ML-RPBE predicts that the (110) surface of NiZnP [F-43m] has an adsorption energy of N by RPBE of 0.75 eV.

ML-r²SCAN predicts that monoclinic AcAlN2 [No. 14] has an electronic permittivity by r2SCAN of 6.12.

ML-r2SCAN+rVV10 predicts that Pnma Sr3GeO(100) on Fm-3m Na2Te(110) (remark: this method failed a lab check) has a work of separation of 0.70 J/m².

ML-r²SCAN predicts that a neutral oxygen vacancy defect (Vac_O) in monoclinic Y2GeO5 [No. 14] (under oxygen-rich conditions) has a formation energy of 3.52 eV.

ML-r2SCAN and HSE06 predicts that orthorhombic K9Na3BiMo3O16 [No. 36] has a static dielectric constant of 8.0.

ML-r2SCAN+rVV10 predicts that 1T-PtTe2(0001) on tetragonal ZrO2(001), coincidence cell 2 (remark: this method failed a lab check) has a work of separation of 0.33 J/m².

ML-HSE predicts that magnesium on the neodymium site (Mg_Nd) in tetragonal Na5Nd4Si4O16F [No. 82] (remark: further charges may be stable; 4f levels left out) has a transition level above valence band (0/-1) of 1.00 eV.

ML-r2SCAN+rVV10 predicts that tetragonal Ga2Te3 [No. 109] has a mean electron effective mass of 0.49 electron masses.

ML-r2SCAN+rVV10 predicts that GeSeS3 [C2] has a hole mass of 1.54 m_e.

ML-HSE predicts that a (110)-oriented orthorhombic Cu8SiS6 surface (from the bulk band edges) has an ionization potential of 5.72 eV.

ML-r2SCAN+U gives cubic Ba2FeHfO6 [No. 225] a bulk modulus of 155 GPa.

ML-r2SCAN+rVV10 with HSE06 band edges predicts that hexagonal AuSn(10-10) on chalcopyrite CaGeN2(100) (remark: this method failed a lab check) has an electron barrier of 2.34 eV.

ML-r2SCAN+rVV10 with HSE06 band edges gives tetragonal W5Si3(100) on orthorhombic Tl2BeF4(001) (remark: this method failed a lab check) an electron barrier of 1.89 eV.

ML-r2SCAN+rVV10 with HSE06 band edges predicts that orthorhombic BaTiO3(100) on β-YSF(10-10) has a valence offset (film less substrate) of -0.34 eV.

ML-r2SCAN+rVV10 gives glassy Si0.64Al0.36O0.93N0.59 (remark: a learned potential made the glass) a formation energy of -2.22 eV/atom.

ML-r²SCAN gives the Y5Ge3/InAs(100) interface an interface energy of -1.01 J/m².